Machine-learning estimates for real and hypothetical materials (not first-principles results):

formula	theory	remark	result
Al₀.₀₆₂₅Ga₀.₉₃₇₅As₀.₅₆₂₅Sb₀.₄₃₇₅/MgS₀.₅Te₀.₅ on a (001) InP substrate	ML-HSE06 with spin–orbit coupling	this method failed a lab check	CBO (MgS₀.₅Te₀.₅ − Al₀.₀₆₂₅Ga₀.₉₃₇₅As₀.₅₆₂₅Sb₀.₄₃₇₅) 0.7 eV
Al0.3125Ga0.6875As0.3125Sb0.6875/GaP0.0625Sb0.9375 on GaSb(001)	ML-HSE06 with spin–orbit coupling	this method failed a lab check	CBO (GaP₀.₀₆₂₅Sb₀.₉₃₇₅ − Al₀.₃₁₂₅Ga₀.₆₈₇₅As₀.₃₁₂₅Sb₀.₆₈₇₅) 0.0 eV
Si0.59375Ge0.40625/Cd0.25Mg0.75S on AlAs0.625P0.375(001)	ML-HSE06 with spin–orbit coupling	this method failed a lab check	CBO (Cd₀.₂₅Mg₀.₇₅S − Si₀.₅₉₃₇₅Ge₀.₄₀₆₂₅) 0.2 eV
GaAs₀.₁₂₅Sb₀.₈₇₅/AlAs₀.₁₂₅Sb₀.₈₇₅ on a (001) GaSb substrate	ML-HSE06 with spin–orbit coupling	this method failed a lab check	CBO (AlAs₀.₁₂₅Sb₀.₈₇₅ − GaAs₀.₁₂₅Sb₀.₈₇₅) 0.6 eV
Si₀.₂₅Ge₀.₇₅/Si₀.₇₁₈₇₅Ge₀.₂₈₁₂₅ on a (001) Si₀.₆₂₅Ge₀.₃₇₅ substrate	ML-HSE06 with spin–orbit coupling	this method failed a lab check	CBO (Si₀.₇₁₈₇₅Ge₀.₂₈₁₂₅ − Si₀.₂₅Ge₀.₇₅) -0.3 eV
Si₀.₇₅Ge₀.₂₅/In₀.₃₇₅Ga₀.₆₂₅As₀.₈₇₅P₀.₁₂₅ on a (110) GaAs substrate	ML-HSE06 with spin–orbit coupling	this method failed a lab check	CBO (In₀.₃₇₅Ga₀.₆₂₅As₀.₈₇₅P₀.₁₂₅ − Si₀.₇₅Ge₀.₂₅) 0.1 eV
Ge/AlAs₀.₆₂₅P₀.₀₆₂₅Sb₀.₃₁₂₅ on a (110) GaAs substrate	ML-HSE06 with spin–orbit coupling	this method failed a lab check	CBO (AlAs₀.₆₂₅P₀.₀₆₂₅Sb₀.₃₁₂₅ − Ge) -0.2 eV
In₀.₅Ga₀.₅P/GaAs₀.₀₆₂₅P₀.₉₃₇₅ on a (001) InAs₀.₈₇₅Sb₀.₁₂₅ substrate	ML-HSE06 with spin–orbit coupling	this method failed a lab check	CBO (GaAs₀.₀₆₂₅P₀.₉₃₇₅ − In₀.₅Ga₀.₅P) -0.2 eV
Si₀.₁₂₅Ge₀.₈₇₅/Ge on a (110) GaAs substrate	ML-HSE06 with spin–orbit coupling	this method failed a lab check	CBO (Ge − Si₀.₁₂₅Ge₀.₈₇₅) 0.0 eV
In0.625Al0.375P/In0.1875Al0.8125As on InP(001)	ML-HSE06 with spin–orbit coupling	this method failed a lab check	CBO (In₀.₁₈₇₅Al₀.₈₁₂₅As − In₀.₆₂₅Al₀.₃₇₅P) 0.0 eV
In₀.₁₂₅Al₀.₅₆₂₅Ga₀.₃₁₂₅Sb/AlSb on a (001) InAs substrate	ML-HSE06 with spin–orbit coupling	this method failed a lab check	CBO (AlSb − In₀.₁₂₅Al₀.₅₆₂₅Ga₀.₃₁₂₅Sb) 0.0 eV
Zn0.3125Mg0.6875Te/MgSe on CdTe(001)	ML-HSE06 with spin–orbit coupling	this method failed a lab check	CBO (MgSe − Zn₀.₃₁₂₅Mg₀.₆₈₇₅Te) -0.4 eV
In₀.₅Ga₀.₅As₀.₂₅P₀.₇₅/GaP on a (001) In₀.₀₆₂₅Al₀.₉₃₇₅P substrate	ML-HSE06 with spin–orbit coupling	this method failed a lab check	CBO (GaP − In₀.₅Ga₀.₅As₀.₂₅P₀.₇₅) 0.1 eV
In0.5Ga0.5As/GaAs on InP(001)	ML-HSE06 with spin–orbit coupling	this method failed a lab check	CBO (GaAs − In₀.₅Ga₀.₅As) 0.2 eV
In₀.₃₇₅Ga₀.₆₂₅As/InP on a (001) GaAs substrate	ML-HSE06 with spin–orbit coupling	this method failed a lab check	CBO (InP − In₀.₃₇₅Ga₀.₆₂₅As) 0.2 eV
In₀.₈₇₅Al₀.₁₂₅As/In₀.₈₁₂₅Al₀.₁₈₇₅As₀.₆₈₇₅Sb₀.₃₁₂₅ on a (001) AlAs₀.₂₅Sb₀.₇₅ substrate	ML-HSE06 with spin–orbit coupling	this method failed a lab check	CBO (In₀.₈₁₂₅Al₀.₁₈₇₅As₀.₆₈₇₅Sb₀.₃₁₂₅ − In₀.₈₇₅Al₀.₁₂₅As) 0.2 eV
In₀.₁₈₇₅Ga₀.₈₁₂₅Sb/InAs on a (001) In₀.₈₇₅Al₀.₁₂₅As substrate	ML-HSE06 with spin–orbit coupling	this method failed a lab check	CBO (InAs − In₀.₁₈₇₅Ga₀.₈₁₂₅Sb) -0.9 eV
Si/In₀.₁₂₅Al₀.₁₈₇₅Ga₀.₆₈₇₅As on a (110) GaAs substrate	ML-HSE06 with spin–orbit coupling	this method failed a lab check	CBO (In₀.₁₂₅Al₀.₁₈₇₅Ga₀.₆₈₇₅As − Si) 0.5 eV
Cd₀.₂₅Mg₀.₇₅S₀.₉₃₇₅Se₀.₀₆₂₅/Si₀.₉₃₇₅Sn₀.₀₆₂₅ on a (001) Zn₀.₆₈₇₅Cd₀.₃₁₂₅Se substrate	ML-HSE06 with spin–orbit coupling	this method failed a lab check	CBO (Si₀.₉₃₇₅Sn₀.₀₆₂₅ − Cd₀.₂₅Mg₀.₇₅S₀.₉₃₇₅Se₀.₀₆₂₅) -0.6 eV
In₀.₅₆₂₅Ga₀.₄₃₇₅P/In₀.₃₁₂₅Ga₀.₆₈₇₅As₀.₅₆₂₅P₀.₄₃₇₅ on a (110) InP substrate	ML-HSE06 with spin–orbit coupling	this method failed a lab check	CBO (In₀.₃₁₂₅Ga₀.₆₈₇₅As₀.₅₆₂₅P₀.₄₃₇₅ − In₀.₅₆₂₅Ga₀.₄₃₇₅P) -0.2 eV
In₀.₁₂₅Al₀.₁₂₅Ga₀.₇₅As/Al₀.₁₂₅Ga₀.₈₇₅As₀.₈₁₂₅Sb₀.₁₈₇₅ on a (001) InP substrate	ML-HSE06 with spin–orbit coupling	this method failed a lab check	CBO (Al₀.₁₂₅Ga₀.₈₇₅As₀.₈₁₂₅Sb₀.₁₈₇₅ − In₀.₁₂₅Al₀.₁₂₅Ga₀.₇₅As) 0.1 eV
In₀.₈₁₂₅Al₀.₁₈₇₅As/Al₀.₉₃₇₅Ga₀.₀₆₂₅Sb on a (001) GaSb substrate	ML-HSE06 with spin–orbit coupling	this method failed a lab check	CBO (Al₀.₉₃₇₅Ga₀.₀₆₂₅Sb − In₀.₈₁₂₅Al₀.₁₈₇₅As) 1.2 eV
In₀.₈₁₂₅Ga₀.₁₈₇₅As/Al₀.₇₅Ga₀.₂₅Sb on a (110) GaSb substrate	ML-HSE06 with spin–orbit coupling	this method failed a lab check	CBO (Al₀.₇₅Ga₀.₂₅Sb − In₀.₈₁₂₅Ga₀.₁₈₇₅As) 1.5 eV
AlP₀.₅₆₂₅Sb₀.₄₃₇₅/InAs₀.₁₈₇₅P₀.₈₁₂₅ on a (001) InSb substrate	ML-HSE06 with spin–orbit coupling	this method failed a lab check	CBO (InAs₀.₁₈₇₅P₀.₈₁₂₅ − AlP₀.₅₆₂₅Sb₀.₄₃₇₅) -0.3 eV